Rough figures, taken from calculations and perturbed at random.

Method: approximate r²SCAN; property: highest transition-state energy among solute hops; structure: vacancy-assisted diffusion of substitutional tungsten on ruthenium sites in hcp ruthenium (P6₃/mmc, no. 194); value: 1.82 eV.
Within the approximate r²SCAN approximation, the highest transition-state energy among solute hops for vacancy-assisted diffusion of substitutional magnesium on tin sites in rutile tin dioxide (P4₂/mnm, no. 136, net charge -6) (remark: r2SCAN's barrier changed by -0.51 eV from the smaller supercell to the larger, so it may not be converged in the cell's size; The guest and the vacancy have formal charges of one sign, so they may repel, and be kept together only by the definition; In r2SCAN a form with the empty site further from the guest, or the host further rearranged, lies up to 1.0 eV below the lowest compact form; In r2SCAN, at the lowest form, a mostly filled level lies 0.35 eV above the host's conduction edge, so with that method's gap the defect may not hold this charge there) takes the value 1.69 eV.
For the HfSiS–1L BiOBr interface, the approximate r²SCAN+rVV10 work per unit area to rigidly separate the interface is 0.17 J/m^2.
Our approximate r²SCAN estimate of the E_seg (relative to bulk AlAs) for C in place of As at the interface of AlAs on GaAs(001) (0.78×10¹⁴ per cm²) is -0.2 eV.
